Formula & Space group & System & Theory & Remark & Result \\
\hline
orthorhombic AgTe$_{2}$ & No. 58 & (111) slab & ML-DFT-r2SCAN & - & r²SCAN ΔE$_{ads}$(F) 0.5 eV \\
tetragonal RuTa$_{2}$Ti & No. 123 & Ta/Ti site exchange, charge: 0 & ML-DFT-r2SCAN & - & ΔE for site exchange of a nearby atom pair 0.0 eV \\
Cs3BiTe3 & P213 & neutral Te vacancy, Te-rich & ML-DFT-r2SCAN & - & defect formation energy 1.9 eV \\
cubic TcTlY$_{3}$ & No. 221 & (210) slab & ML-DFT-r2SCAN & - & work function φ 3.2 eV \\
Bi3Pt2Se2Br4 & I4mm & (100) surface & ML-r2SCAN+rVV10 & - & surface energy 0.3 J/m² \\
Rb2SnTe4 & C2/m & - & ML-r2SCAN and r2SCAN+rVV10 & - & electronic part of the relative permittivity (ε$_{el}$) 6.7 \\
monoclinic Ta$_{3}$Ge$_{8}$ & No. 15 & (001) slab & ML-DFT-r2SCAN & - & work function φ 4.6 eV \\
Pnnm PtO$_{2}$(010)/Fm$\bar{3}$m CdF$_{2}$(110) & - & - & ML-r2SCAN+rVV10 with HSE06 band edges & - & ΔE$_{v}$ (PtO$_{2}$ relative to CdF$_{2}$) 3.2 eV \\
NiSi$_{2}$(110)/MoSi$_{2}$N$_{4}$ monolayer contact & - & - & ML-r2SCAN+rVV10 with HSE06 band edges & this method failed a lab check & E$_{c}$ − E$_{F}$ at the interface 0.9 eV \\
MgB$_{2}$/ZnS(001) & - & - & ML-r2SCAN with HSE06 band edges & this method failed a lab check & E$_{c}$ − E$_{F}$ at the interface 0.9 eV \\
orthorhombic V$_{3}$SrO$_{9}$ & No. 20 & neutral Vac$_{O}$, under oxygen-rich conditions & ML-r2SCAN+U & - & defect formation energy 0.0 eV \\
β-Al$_{1.25}$In$_{0.25}$Ga$_{0.5}$O$_{3}$/β-(Al$_{x}$In$_{1-x}$)$_{2}$O$_{3}$ (x = 0.75) heterojunction, coherently strained to ($\bar{2}$01)-oriented β-Al$_{0.25}$In$_{0.25}$Ga$_{1.5}$O$_{3}$ & - & - & an ML model of a dielectric-dependent hybrid with spin–orbit coupling & this method failed a lab check & ΔE$_{v}$ (β-Al$_{1.25}$In$_{0.25}$Ga$_{0.5}$O$_{3}$ relative to β-Al$_{1.5}$In$_{0.5}$O$_{3}$) 0.0 eV \\
WS$_{2}$ monolayer/amorphous Hf$_{x}$Zr$_{1-x}$O$_{2}$ (x = 0.7) interface & - & - & ML-r2SCAN with hybrid band edges & a learned potential made the glass; this method failed a lab check & ΔE$_{c}$ (Hf$_{0.7}$Zr$_{0.3}$O$_{2}$ relative to WS$_{2}$) 1.7 eV \\
amorphous Ge$_{55}$Te$_{16}$As$_{15}$Se$_{14}$ & - & - & ML-r2SCAN+rVV10 & a learned potential made the glass & formation energy 0.1 eV/atom \\
amorphous ZrO$_{2}$-La$_{2}$O$_{3}$ (29 mol% La$_{2}$O$_{3}$, balance ZrO$_{2}$) & - & - & ML-r2SCAN with HSE06's shift & a learned potential made the glass; this method failed a lab check & estimated Tauc optical gap 5.2 eV \\
orthorhombic InS & No. 58 & N$_{S}$, in the growth regime where the defect forms most readily & ML-r2SCAN with HSE06 band edges & further charges may be stable & formation energy with the Fermi level at midgap 2.4 eV \\
triclinic Mo$_{6}$Ag$_{9}$Fe$_{2}$Ga$_{9}$Ta$_{2}$O$_{43}$ & No. 1 & - & ML-r2SCAN+U & - & bulk modulus K 135 GPa \\
tetragonal Ru$_{2}$CaC$_{2}$ & No. 139 & - & ML-DFT-r2SCAN & - & bulk modulus K 147 GPa \\
tetragonal GaMgY$_{2}$Si$_{2}$Ge$_{2}$ & No. 99 & (110) slab & ML-DFT-r2SCAN & - & surface energy 0.9 J/m² \\
amorphous ZrO$_{2}$/ZnO-doped SnO$_{2}$ (17 mol% ZrO$_{2}$ and 7 mol% ZnO) & - & - & ML-r2SCAN+rVV10 & a learned potential made the glass & Young modulus 128 GPa \\
Zn4Al2Ti9O25 & P21/m & - & ML-r2SCAN+U & - & ΔE$_{f}$ -3.0 eV/atom \\
amorphous Lu0.7Nb0.3O1.8 on 4H-SiC & - & - & ML-r2SCAN with hybrid band edges & a learned potential made the glass; this method failed a lab check & ΔE$_{c}$ (Lu$_{0.7}$Nb$_{0.3}$O$_{1.8}$ relative to 4H-SiC) -0.1 eV \\
tetragonal TaEuLiKO$_{5}$ & No. 129 & - & ML-DFT-HSE06 & - & electronic part of the relative permittivity (ε$_{el}$) 3.4 \\
triclinic C$_{10}$H$_{6}$CrO$_{5}$ & No. 2 & P$_{C}$ & ML-DFT-HSE06 & further charges may be stable & transition level ε(-/0) measured from the VBM 2.3 eV \\